Machine-learning estimates for materials that may not exist

Calculations on Ca<sub>2</sub>IrTiGa (Imm2) with ML-DFT (r2SCAN) yield a reflectance (550 nm) of 47.3 %. Calculations on Sc<sub>2</sub>CoZn<sub>2</sub> (C2/m) with ML-DFT (r2SCAN) yield a reflectance (550 nm) of 56.1 %. Calculations on YTi<sub>6</sub>Sn<sub>4</sub> (R-3m) with ML-DFT (r2SCAN) yield a reflectance (550 nm) of 47.7 %. With ML-DFT (r2SCAN), we obtain for Y<sub>2</sub>BeGa<sub>2</sub>RuPt (I4/mmm) a reflectance (550 nm) of 49.6 %. Calculations on HfSiAs (P4/nmm) with ML-DFT (r2SCAN) yield a reflectance (550 nm) of 42.3 %. Calculations on Ca<sub>3</sub>VSb<sub>12</sub>Pd<sub>18</sub> (I-43m) with ML-DFT (r2SCAN) yield a reflectance (550 nm) of 52.0 %. With ML-DFT (r2SCAN), we obtain for NbPtPd<sub>2</sub> (P4/mmm) a reflectance (550 nm) of 59.9 %. Calculations on Ba<sub>2</sub>PtAu<sub>6</sub>Zn (C2/m) with ML-DFT (r2SCAN) yield a reflectance (550 nm) of 51.3 %. Calculations on Sr2Rh4InGe3 (P-4m2) with ML-DFT (r2SCAN) yield a reflectance (550 nm) of 54.6 %. With ML-DFT (r2SCAN), we obtain for Ca<sub>4</sub>Sn<sub>3</sub>Au (Pmm2) a reflectance (550 nm) of 46.6 %. With ML-DFT (r2SCAN), we obtain for Pd<sub>7</sub>InSi<sub>2</sub> (I4/mmm) a reflectance (550 nm) of 58.3 %. With ML-r2SCAN+rVV10, we obtain for CrTe<sub>26</sub>Pt<sub>9</sub>Rh<sub>3</sub> (C2/m) a reflectance (550 nm) of 54.2 %.